Predictions of a model fitted to DFT for materials that may not exist

Calculations on the (010) surface of MgRhSn2 [Cmcm] with ML-r²SCAN yield a work function of 3.71 eV.
Calculations on ordered Sr0.5Ca0.5Au [P4/mmm] with ML-r²SCAN yield a plasma frequency of 5.93 eV.
With ML-r²SCAN, we obtain for glassy Fe57Mo21Ta6W16 (remark: a learned potential made the glass; the modulus is about 15% above a fully relaxed glass's) a Young's modulus of 161 GPa.
Calculations on Ti(SO4)(OK)2 [Pnma] with ML-r²SCAN yield a mean electron effective mass of 6.0 m_e.
With ML-r²SCAN, we obtain for FePd6Au5 [Cmmm] a plasma energy in r2SCAN of 5.01 eV.
With ML-r²SCAN, we obtain for Th3CN2 [P-3m1] a bulk modulus of 168 GPa.
With an ML model of the study of a defect (r2SCAN, against HSE06's band edges), we obtain for substitutional Mo on the Ni site in nickel niobium oxide (Ni4Nb2O9) [Pnna] (remark: further charges may be stable) a defect's formation energy in mid-gap, under the growth that favours it of 0.44 eV.
With ML-HSE06 + spin-orbit coupling, we obtain for the GaAs0.375Sb0.625/GaAs0.125P0.875 heterojunction (substrate: GaAs(001)) (remark: this method failed a lab check) an electron barrier from the first layer into the second of -0.08 eV.
With ML-r²SCAN, we obtain for lithium uranium selenide (Li8USe6) [P2] a hole mass of 7.5 m_e.
Calculations on Zn(0001) on PdCoO2(01−12) (delafossite structure) with ML-r2SCAN+rVV10 (remark: this method failed a lab check) yield a work of separation of 1.48 J/m².
Calculations on LaCdSbSe(112) [Pmmn] with ML-r2SCAN+rVV10 yield an ionization energy of 4.30 eV.
With ML-r2SCAN+rVV10 with HSE06 band edges, we obtain for the cubic Xe(110)/trigonal SiO2(01-11) interface, lattice match 3 a valence offset (film less substrate) of 2.75 eV.
Calculations on intermetallic MnCo3Ga2(111) [Cmmm] with ML-r²SCAN yield a surface energy of 2.10 J/m2.
With ML-r2SCAN+rVV10, we obtain for gallium tin telluride (Ga4SnTe7) [C2] a mean lattice thermal conductivity with one isotope of each element at 300 K by the Boltzmann equation in r2SCAN of 0.99 W/(m K).
Calculations on the In0.4375Al0.5625As/Al0.5625Ga0.4375As0.6875Sb0.3125 heterojunction (substrate: In0.625Ga0.375P(110)) with ML-HSE06 + spin-orbit coupling (remark: this method failed a lab check) yield an electron barrier from the first layer into the second of 0.17 eV.
With ML-r2SCAN+rVV10 with HSE06 band edges, we obtain for the cubic KMgH3(110)/monoclinic Al2O3(100) interface a valence offset (film less substrate) of 1.38 eV.